Machine-learning estimates, not calculations

## monoclinic HfO2 [P21/c], Cd on Hf's site next to interstitial Be
ML-estimated hybrid DFT (HSE06) results
complex binding energy (energy cost of separating the pair) for Cd_{Hf}^2- + Be_{i}^0 ⇌ (Cd_{Hf}–Be_{i})^2-: 0.5 eV

## α-Al2O3 [R-3c], Be on Al's site next to a vacancy of Al
estimated hybrid DFT (HSE06) results
complex binding energy (energy cost of separating the pair) for Be_{Al}^- + V_{Al}^- ⇌ (Be_{Al}–V_{Al})^2-: 0.41 eV